# Learned estimates of DFT results for materials that may not exist

With ML-DFT (r2SCAN), we obtain for Ta₂Co on a Ge(001) substrate an interface energy of 0.75 J/m².
Calculations on amorphous SiO2/HfO2 with an oxide layer of 50% Dy and 50% Y with ML-DFT (r2SCAN) (remark: a learned potential made the glass; this method failed a lab check; the HfO2 is largely crystalline) yield a threshold shift of -0.390 V.
With ML-RPBE, we obtain for the (10-10) surface of ZrMnReB4W3 (P-6m2) an adsorption energy of H by RPBE of -0.87 eV.
With an ML model of a dielectric-dependent hybrid+SOC, we obtain for the YₓBi₁₋ₓScO₃ (x = 0.5)/BiGaO₃ heterojunction, strained to K₀.₅Ag₀.₅TaO₃ (001) (remark: this method failed a lab check) a hole barrier from the first layer into the second of -0.03 eV.
Calculations on amorphous Sc2O3 on monolayer WS2 with ML-r²SCAN with hybrid band edges (remark: a learned potential made the glass; this method failed a lab check) yield an electron barrier of 2.37 eV.
With ML-DFT (r2SCAN), we obtain for Ga₄In₃AgSr₂ (P4̄m2, tetragonal) a bulk modulus of 52 GPa.
Calculations on the HgₓZn₁₋ₓS (x = 0.5)/In₀.₃₇₅Ga₀.₆₂₅As₀.₅₆₂₅P₀.₄₃₇₅ heterojunction, strained to In₀.₆₈₇₅Al₀.₃₁₂₅P (001) with ML-HSE06+SOC (remark: this method failed a lab check) yield a hole barrier from the first layer into the second of -0.74 eV.
With ML-DFT (r2SCAN), we obtain for a-Fe₀.₇₉Si₀.₁₆B₀.₀₅ (remark: a learned potential made the glass) a density of 7.06 g/cm³.
With an ML model of the study of adsorption in HSE06 (starting from r²SCAN's structures), we obtain for the (10-10) surface of Hf2SiC (P63/mmc) an adsorption energy of CO by HSE06 of -1.49 eV.
With ML-DFT-PBEsol, we obtain for La₂BC (C2/m, monoclinic) a bulk modulus of 35.6 GPa.
With an ML model of a learned potential, we obtain for melt-quenched amorphous Ge₀.₃Se₀.₀₄S₀.₆₆ a density of 2.44 g/cm³.
With ML-DFT-PBEsol, we obtain for monoclinic Cr₃Te₄ a resistivity at 300 K of 69 μΩ cm.
With ML-DFT-PBEsol, we obtain for KRb₃GeNb₂TeO₁₂ (C2/m, monoclinic) a bulk modulus of 127 GPa.
Calculations on Mn₂ScCeRb₂Se₆ (Cmcm, orthorhombic) with ML-r²SCAN+rVV10 yield an electron effective mass of 5.5 m_e.
With ML-r²SCAN+rVV10 with HSE06 band edges, we obtain for MnF₂(100) (P4₂/mnm) covered by SrZrO₃(110) (Pm3̄m) a valence offset (film less substrate) of -0.50 eV.
With ML-DFT (r2SCAN), we obtain for LaSi (Cmcm, orthorhombic) a resistivity at 300 K of 51 μΩ cm.